Surrogate-model predictions

ML-estimated r2SCAN+rVV10 gives a film of P6<sub>3</sub>/mmc Pr(0001) on C2/m TaTe<sub>2</sub>(20-1) an ideal work of separation of 2 J/m². ML-estimated r2SCAN+rVV10 predicts that a film of Pm-3m Ti<sub>3</sub>AlC(100) on Fm-3m LuS(100) has an ideal work of separation of 2 J/m². ML-estimated r2SCAN+rVV10 predicts that P63/mmc NbSe2(0001) on P6/mmm FeSn(0001) has an ideal work of separation of 1.4 J/m². ML-estimated r2SCAN+rVV10 gives a film of Pnma CsPbBr<sub>3</sub>(010) on P-3m1 La<sub>2</sub>O<sub>2</sub>S(01-11) an ideal work of separation of 0.6 J/m². ML-estimated r2SCAN+rVV10 predicts that a film of P-6m2 NbN(10-12) on C2/m Ni<sub>3</sub>Sn<sub>4</sub>(001) has an ideal work of separation of 3.4 J/m². ML-estimated r2SCAN+rVV10 predicts that a film of C2/m NiPS<sub>3</sub>(001) on P6<sub>3</sub>/mmc AgCoO<sub>2</sub>(0001) has an ideal work of separation of 1 J/m². ML-estimated r2SCAN+rVV10 predicts that a film of P4/mmm CuAu(001) on Pm-3m YMg(111) has an ideal work of separation of 3.6 J/m². ML-estimated r2SCAN+rVV10 gives a film of P6<sub>3</sub>mc CdBr<sub>2</sub>(0001) on R-3m RbHoO<sub>2</sub>(0001) an ideal work of separation of 0.2 J/m². ML-estimated r2SCAN+rVV10 gives a film of P3<sub>1</sub>21 GaPO<sub>4</sub>(10-12) on Pbam Bi<sub>2</sub>Al<sub>4</sub>O<sub>9</sub>(100) an ideal work of separation of 0.6 J/m². ML-estimated r2SCAN+rVV10 predicts that Pm-3m ScPt3(111) on F-43m GaAs(110) (remark: this method failed a lab check: work of separation) has an ideal work of separation of 2.1 J/m². ML-estimated r2SCAN+rVV10 gives hexagonal Cd (10-10) grown on orthorhombic perovskite LaCrO3 (100) (remark: this method failed a lab check: work of separation) an ideal work of separation of 0.9 J/m². ML-estimated r2SCAN+rVV10 predicts that a film of Cmcm CaAg(001) on P6/mmm ScB<sub>2</sub>(11-20) has an ideal work of separation of 2.4 J/m².